1. hexagonal Zn2W3Re (21-30) [P63/mmc]: ML-r2SCAN WF 4.50 eV
2. cubic Cu6AcO8 [Fm-3m], Cu_Ac + Ac_Cu antisite pair, charge: 0: ML-r2SCAN defect formation energy E_form of a closely spaced antisite pair 4.23 eV
3. a-HfO2–Ni3Sr interface: ML-r2SCAN (remark: a learned potential made the glass; this method failed a lab check) effective work function of the metal on the dielectric 3.41 eV
4. hexagonal YNiAl [P-62m]: ML-r2SCAN room-temperature resistivity 39.0 μΩ·cm
5. hexagonal OPd [P63mc], cerium atom occupying a palladium lattice site, in the growth that favours it most: ML-r2SCAN with HSE06 band edges (remark: further charges may be stable) E_form (EF at midgap) 2.40 eV
6. monoclinic Na4CoTeO6 (010) [P2/c], from the bulk band edges: ML-HSE06 ionization energy 4.89 eV
7. hexagonal LuAl6As6 (21-32) [P6/mmm]: ML-RPBE RPBE Ead(OH) -1.74 eV
8. amorphous Ge67Te33: an ML model of a learned potential ρ_mass 5.16 g/cm^3